Estimated by a model fitted to DFT

When P21/c MoO2(010) on Fm-3m Rh(111) is calculated with surrogate r2SCAN+rVV10, the work of separation W<sub>sep</sub> is 2.18 J/m2.
When Ni<sub>2</sub>In<sub>3</sub> (10-10) [P-3m1] on top of Fe<sub>3</sub>Si (111) [Fm-3m] is calculated with surrogate r2SCAN+rVV10, the work of separation W<sub>sep</sub> is 3.5 J/m2.
We ran surrogate r2SCAN+rVV10 on Al (100) [Fm-3m] on top of NbB<sub>2</sub> (10-11) [P6/mmm] and found that its work of separation W<sub>sep</sub> is 2.46 J/m2.
We ran surrogate r2SCAN+rVV10 on Nb<sub>4</sub>AlC<sub>3</sub> (0001) [P6<sub>3</sub>/mmc] on top of Ta<sub>2</sub>N (0001) [P-31m] and found that its work of separation W<sub>sep</sub> is 5.86 J/m2.